Estimates for ideal, clean interfaces

ML-predicted r2SCAN+rVV10 gives BaCl2(100) (Pnma)/YNiBi(100) (F-43m) a work of interfacial separation of 0.8 J m-2.
ML-predicted r2SCAN+rVV10 predicts that Cu3Au(111) (Pm-3m)/RuAs2(001) (Pnnm) (remark: this method failed a lab check: work of separation) has a work of interfacial separation of 2.3 J m-2.
ML-predicted r2SCAN+rVV10 predicts that P63/mmc NiAs(10-11) on Immm V3B4(112) has a work of interfacial separation of 3.1 J m-2.
ML-predicted r2SCAN+rVV10 gives CaTi2O4(001) (Cmcm)/SrCO3(100) (Pnma) (remark: this method failed a lab check: work of separation) a work of interfacial separation of 1.1 J m-2.
ML-predicted r2SCAN+rVV10 gives Al(001) on Pd2Si(0001) (Fe2P type) (remark: this method has passed no lab check, and failed one on pairs that react) a work of separation (WoS) of 3.1 J m-2.
ML-predicted r2SCAN+rVV10 gives SiC(110) (F-43m)/LiRhO2(10-14) (R-3m) a work of interfacial separation of 3.7 J m-2.
ML-predicted r2SCAN+rVV10 gives Ti6O(0001) (P-31c)/Ti2GaN(0001) (P6_3/mmc) a work of interfacial separation of 4.8 J m-2.
ML-predicted r2SCAN+rVV10 gives P-4m2 InGaP2(112) [zincblende (110)] on F-43m InP(110) a work of interfacial separation of 1.7 J m-2.
ML-predicted r2SCAN+rVV10 gives Rh(111) on WO2(111) (tugarinovite structure) (remark: this method has passed no lab check, and failed one on pairs that react) a work of separation (WoS) of 2.5 J m-2.
ML-predicted r2SCAN+rVV10 gives Ni3Sn4(001) (C2/m)/LaSn3(111) (Pm-3m) a work of interfacial separation of 1.6 J m-2.
ML-predicted r2SCAN+rVV10 gives Ag(001) on NaCl(001) (rock salt type) (remark: this method failed a lab check: a work of adhesion's change between two substrates) a work of separation (WoS) of 0.4 J m-2.
ML-predicted r2SCAN+rVV10 gives HfMo2(111) (Fd-3m)/AgAlSe2(101) (I-42d) (remark: this method failed a lab check: work of separation) a work of interfacial separation of 2.4 J m-2.
ML-predicted r2SCAN+rVV10 gives TiSi2(111) (Fddd)/SrCaGe(100) (Pnma) (remark: this method failed a lab check: work of separation) a work of interfacial separation of 1.3 J m-2.
ML-predicted r2SCAN+rVV10 gives V3Ge(100) (Pm-3n)/Co(0001) (P6_3/mmc) a work of interfacial separation of 4.3 J m-2.
ML-predicted r2SCAN+rVV10 predicts that Na(110) on AlF3(11−20) (rhombohedral trifluoride type) (remark: this method failed a lab check: a work of adhesion's change between two substrates) has a work of separation (WoS) of 0.6 J m-2.
ML-predicted r2SCAN+rVV10 predicts that V(100) (Im-3m)/CaSnF6(01-12) (R-3) (remark: this method failed a lab check: work of separation) has a work of interfacial separation of 2.9 J m-2.
ML-predicted r2SCAN+rVV10 gives YSb(100) (Fm-3m)/Ti2InN(0001) (P6_3/mmc) a work of interfacial separation of 2.5 J m-2.
ML-predicted r2SCAN+rVV10 gives FeNi(001) (P4/mmm)/LaH2(111) (Fm-3m) a work of interfacial separation of 1.9 J m-2.
ML-predicted r2SCAN+rVV10 gives I41/amd Mo2N(101) on P42/mnm V8N(100) a work of interfacial separation of 5.6 J m-2.
ML-predicted r2SCAN+rVV10 gives CaTiO3(100) (Pnma)/Na3OCl(110) (Pm-3m) a work of interfacial separation of 0.6 J m-2.
ML-predicted r2SCAN+rVV10 gives I-4 Ni3P(110) on Fm-3m NdTe(100) a work of interfacial separation of 1.8 J m-2.
ML-predicted r2SCAN+rVV10 gives Fm-3m LaH2(111) on Immm Nb3B4(001) a work of interfacial separation of 2.4 J m-2.
ML-predicted r2SCAN+rVV10 gives Co2MnSn(100) (Fm-3m)/IrO2(110) (P4_2/mnm) a work of interfacial separation of 3.7 J m-2.
ML-predicted r2SCAN+rVV10 predicts that HfO2(001) (P4_2/nmc)/Sb2TeSe2(0001) (R3m) has a work of interfacial separation of 0.3 J m-2.
ML-predicted r2SCAN+rVV10 predicts that PdGe(111) (Pnma)/CoSi2(111) (Fm-3m) has a work of interfacial separation of 2.4 J m-2.
ML-predicted r2SCAN+rVV10 gives KMgF3(100) (Pm-3m)/YN(100) (Fm-3m) a work of interfacial separation of 0.7 J m-2.
ML-predicted r2SCAN+rVV10 gives P63/mmc Lu(0001) on I41md NbP(101) a work of interfacial separation of 4.3 J m-2.
ML-predicted r2SCAN+rVV10 predicts that MgCu2(100) (Fd-3m)/NaTmS2(10-14) (R-3m) (remark: this method failed a lab check: work of separation) has a work of interfacial separation of 1.2 J m-2.
ML-predicted r2SCAN+rVV10 gives TbZn(111) (Pm-3m)/WSe2(0001) (P6_3/mmc) (remark: this method failed a lab check: work of separation) a work of interfacial separation of 1.4 J m-2.
ML-predicted r2SCAN+rVV10 gives P-3m1 Pr2O3(0001) on Fm-3m CaF2(111) a work of interfacial separation of 1.5 J m-2.
ML-predicted r2SCAN+rVV10 gives LaSb(100) (Fm-3m)/BaB2Se6(001) (Cmce) (remark: this method failed a lab check: work of separation) a work of interfacial separation of 0.5 J m-2.
ML-predicted r2SCAN+rVV10 gives NiSb2(010) (Pnnm)/HfZrO4(001) (P-1) [baddeleyite (001)] (remark: this method failed a lab check: work of separation) a work of interfacial separation of 0.6 J m-2.